Machine-learning estimates for real and hypothetical materials.

compound & symmetry & method & DOS effective mass m*_DOS (holes) [m₀] \\
\hline
triclinic Ge11H3WN2Cl3O8 & P-1, triclinic & ML-r2SCAN+rVV10 & 5.2 \\
Na2ZnRhF7 & Imma & ML-r2SCAN & 8.9 \\
monoclinic MgCaF5 & C2/c, monoclinic & ML-r2SCAN+U & 10.8 \\
triclinic ScHgCaO5 & P-1, triclinic & ML-r2SCAN & 7.1 \\
monoclinic CuFeBO4 & P21, monoclinic & ML-r2SCAN+U & 9.5 \\
Tl2PI5Br & I4mm & ML-r2SCAN+rVV10 & 2.30 \\
tetragonal AgTa2NaF12 & P42/nmc, tetragonal & ML-r2SCAN & 24.3 \\
monoclinic TeOF4 & C2/c, monoclinic & ML-r2SCAN+rVV10 & 14.6 \\
monoclinic Sr2MgAs2S8 & C2/m, monoclinic & ML-r2SCAN & 2.32 \\
monoclinic C12H15BrFN & P21, monoclinic & ML-r2SCAN+rVV10 & 10.8 \\
triclinic HfBaC2O7 & P-1, triclinic & ML-r2SCAN & 9.1 \\
monoclinic EuSeO3 & P21/c, monoclinic & ML-r2SCAN & 30.5 \\
orthorhombic Rb2F3 & Fmmm, orthorhombic & ML-r2SCAN & 13.6 \\
cubic PuRbNa2O6 & Fm-3m, cubic & ML-r2SCAN & 10.8 \\
NaLiAlF5 & C2/c & ML-r2SCAN & 13.4 \\
TiSn2Se4 & Pbam & ML-r2SCAN+rVV10 & 0.88 \\